Surrogate-model predictions

With surrogate r2SCAN+rVV10, we obtain for P-6m2 MoP(10-11) on Pnma Cr3C2(001) a work of separation of 4.32 J/m². With surrogate r2SCAN+rVV10, we obtain for a Ni3N(0001)/TlInS2(0001) stack (remark: this method failed a lab check: work of separation) a work of separation of 1.01 J/m². With surrogate r2SCAN+rVV10, we obtain for a LiBr(110)/Gd2O3(110) stack a work of separation of 0.88 J/m². Calculations on Pnma Ir3Si4(100) on Pm-3m VTc(100) with surrogate r2SCAN+rVV10 yield a work of separation of 5.53 J/m². Calculations on a Ti3Al(10-10)/V(100) stack with surrogate r2SCAN+rVV10 yield a work of separation of 4.23 J/m². With surrogate r2SCAN+rVV10, we obtain for P63/mmc ZrNi3(0001) on Fm-3m CeO2(111) (remark: this method failed a lab check: work of separation) a work of separation of 1.96 J/m². Calculations on a ZnO2H2(101)/LiCl(100) stack with surrogate r2SCAN+rVV10 yield a work of separation of 0.4 J/m². Calculations on a ZrTe(10-10)/BiI3(0001) stack with surrogate r2SCAN+rVV10 (remark: this method failed a lab check: work of separation) yield a work of separation of 0.26 J/m². Calculations on Pbcn W2C(101) on P63/mmc Tb(0001) with surrogate r2SCAN+rVV10 yield a work of separation of 4.38 J/m². Calculations on Pm-3m LaMg(110) on P63/mmc K3Sb(10-10) with surrogate r2SCAN+rVV10 (remark: this method failed a lab check: work of separation) yield a work of separation of 0.55 J/m². Calculations on Fm-3m Th(110) on Fm-3m NiO(100) with surrogate r2SCAN+rVV10 (remark: this method failed a lab check: work of separation) yield a work of separation of 1.12 J/m². Calculations on Pm-3m RuAl(100) on F-43m InSb(110) with surrogate r2SCAN+rVV10 (remark: this method failed a lab check: work of separation) yield a work of separation of 3.09 J/m². With surrogate r2SCAN+rVV10, we obtain for a LaRh2(111)/Cs2O(0001) stack (remark: this method failed a lab check: work of separation) a work of separation of 0.59 J/m². Calculations on a SrF2(110)/GdScO3(001) stack with surrogate r2SCAN+rVV10 yield a work of separation of 1.19 J/m². Calculations on I4/mmm TiH2(101) on Pm-3m ScRh3(111) with surrogate r2SCAN+rVV10 yield a work of separation of 3.36 J/m². Calculations on a SrPd5(10-10)/PdCu3(111) stack with surrogate r2SCAN+rVV10 yield a work of separation of 3.33 J/m². With surrogate r2SCAN+rVV10, we obtain for a Ta(100)/NiAs(10-10) stack a work of separation of 3.85 J/m². Calculations on Pm-3m LaPb3(110) on Im-3m Nb(110) with surrogate r2SCAN+rVV10 yield a work of separation of 2.22 J/m². With surrogate r2SCAN+rVV10, we obtain for a CrSb(10-10)/HfW2(100) stack a work of separation of 3.68 J/m². With surrogate r2SCAN+rVV10, we obtain for an Os(0001)/HoTl(111) stack a work of separation of 3.18 J/m². With surrogate r2SCAN+rVV10, we obtain for an YSi(111)/ScAs(100) stack a work of separation of 1.21 J/m². With surrogate r2SCAN+rVV10, we obtain for a Ba2PdF6(100)/Ba2CaWO6(001) stack a work of separation of 1.35 J/m². Calculations on a ScAl3(111)/NbSe2(0001) stack with surrogate r2SCAN+rVV10 yield a work of separation of 1.66 J/m². With surrogate r2SCAN+rVV10, we obtain for R-3 La4Ti3O12(0001) on R-3 CaSnO3(0001) a work of separation of 1.99 J/m². With surrogate r2SCAN+rVV10, we obtain for Fm-3m HfO2(111) on P63/m Ba4Ta2O9(0001) a work of separation of 0.4 J/m². Calculations on an Al(111) coating on anatase-structured TiO2(001) with surrogate r2SCAN+rVV10 (remark: this method failed a lab check: a work of adhesion's change between two substrates) yield a work of separation of 1.07 J/m². Calculations on a Zn(0001)/RhTe(10-10) stack with surrogate r2SCAN+rVV10 yield a work of separation of 0.79 J/m². Calculations on a Nb5Se4(110)/TiSi(001) stack with surrogate r2SCAN+rVV10 yield a work of separation of 1.51 J/m². With surrogate r2SCAN+rVV10, we obtain for a Mo2N(001)/GdSb(100) stack a work of separation of 3.05 J/m². With surrogate r2SCAN+rVV10, we obtain for a Ge2ON2(110)/ThOSe(001) stack a work of separation of 0.46 J/m². With surrogate r2SCAN+rVV10, we obtain for a Na(110)/Pd2B(010) stack a work of separation of 1.74 J/m². With surrogate r2SCAN+rVV10, we obtain for P-6m2 TaN(10-10) on I4mm Pb2ZrTiO6(110) [perovskite (100)] (remark: this method failed a lab check: work of separation) a work of separation of 1.87 J/m².